Estimates, from a fitted model

For each compound: ML-estimated band gap [electron-volts]; ML-estimated volume per atom [Å³]; ML-estimated Debye characteristic temperature [K]
Na0.57K0.43Cl: 8.28, 25.9, 273
CsNdZnS3: 3.23, 27.9, 216
GdCa10P2BrO16: 5.97, 14.48, 466
Ga3Te0.91Se2.09: 1.80, 25.9, 201
Nd(DyS2)3: 2.31, 22.8, 285
NaFe2BiO5: 1.79, 12.52, 373
KTb0.4Dy0.6S4: 2.39, 23.8, 274
AlZnGaSe4: 2.93, 23.8, 270
Ca0.2Sr0.8AgP: 1.04, 22.3, 274
CdHg3Se4: 0.45, 28.4, 155
TlCuSnSe3: 0.94, 25.9, 166
K3Ta2PS11: 2.27, 25.2, 199
Ga0.3As0.7AlSe3: 1.91, 25.7, 206
K0.635In0.558Ga0.062Si0.375S2: 3.28, 26.3, 222
Na0.95Cs0.05Br: 6.89, 27.8, 209
I4/mmm Sr2.8Ba0.2Ti2O7: 3.35, 12.99, 510
K2Al3AgSe6: 2.76, 27.3, 197
Pnma F4Ti0.7Ge0.3: 5.54, 13.83, 326
Ge0.66TePb0.34: 0.50, 29.5, 173
LuTlS2: 1.94, 24.8, 205
La2CdTe4: 1.23, 34.4, 171
BaMnGe0.75Si0.25: 0.29, 26.4, 212
Na3.6MgCu0.4Si2Se6: 2.34, 23.8, 233
Sr2ScTaSe6: 0.87, 25.3, 221
Ca4ZrP4: 1.18, 23.8, 379
KPd0.1Au0.9: 1.28, 30.1, 145
Pnma Cs0.64Rb0.36SnI3: 1.57, 43.9, 114
BaDy2Zn0.15Pd0.85O5: 2.45, 13.82, 376
Ba0.4Ca1.6CdTeO6: 3.82, 13.19, 422
Pnma KBeSb: 1.41, 27.7, 269
K3V4Tc3O22: 1.92, 14.78, 304
CoC2(SO)2: 2.83, 16.69, 258